To the reader: each result here is what a machine-learned model estimates the named functional would give, not a calculation or measurement. Some random noise has been added.

For a system consisting of a complex of Au at an interstitial site and a single Si atom replacing Se at nearest-neighbour separation in ZnSe (F-43m), the ML-HSE06 pairing energy (isolated neutral defects minus neutral pair, positive if bound) is about 1.6 eV.
Turning to the complex formed when the Cu interstitial joins the dopant-decorated vacancy P3V in germanium, the ML-HSE06 interstitial detachment energy (cost of moving the added interstitial far from the cluster, all species neutral) amounts to 3.72 eV.
Using ML-HSE06, we find that the interstitial binding energy (relative to the existing neutral cluster and a distant neutral interstitial, positive if bound) for a vacancy whose nearest neighbours include three P in silicon with the W_i defect attached is 2.6 eV.
For a system consisting of the C_Si substitutional defect with one Cr atom in place of a host Ge atom as its nearest neighbour in SiGe (F-43m), the ML-HSE06 pairing energy (isolated neutral defects minus neutral pair, positive if bound) is 0.99 eV.
What does ML-r2SCAN give for the separation energy per unit area (after relaxation, impurity kept on the side that minimizes the energy) of the W(110)/orthorhombic perovskite-type YAlO3(010) boundary decorated with N at an areal density of 2.7 nm^-2 (remark: not checked against measurements)? 2.2 J/m2.
For the Co interstitial and a single B interstitial on neighbouring sites in rutile TiO2 (remark: all defects neutral), we find the ML-HSE06 pairwise binding energy to be -0.8 eV.
The value we adopt for the ML-r2SCAN bulk-to-interface transfer energy (dopant energy at the best interface site minus that in the semiconductor) of substitutional C sitting between the BeAu film and the Si(001) surface (remark: an idealized interface) is -0.5 eV.
According to ML-HSE06, the neutral complex binding energy for a single C atom replacing S adjacent to Hf on the W sublattice in monolayer WS2 equals 0.9 eV.
What does ML-HSE06 give for the binding energy (drop in energy from two distant neutral defects to one neutral pair) of Ga on the Ge sublattice adjacent to the Zn_Ge substitutional defect in Ge (Fd-3m)? 0.2 eV.
Checked the ML-HSE06 pair binding energy (neutral charge states, negative if unbound) for one P atom in place of a host O atom and Zn occupying one Ti site in adjacent positions in the anatase TiO2 lattice and got about 2.72 eV.
With the ML-HSE06 functional, the neutral-state binding energy for Mn substituting for Sr and the N_i defect on neighbouring sites in SrTiO3 (I4/mcm) works out to 5.03 eV.
Based on ML-r2SCAN+rVV10, the relaxed work of separation (impurity left on the energetically preferred surface) for Au(111) on rhenium trioxide-type ReO3(110) with 6.3e14 F atoms per square centimetre trapped beneath the film (remark: this method has passed no lab check, and failed one on pairs that react) is estimated at 0.3 J/m2.
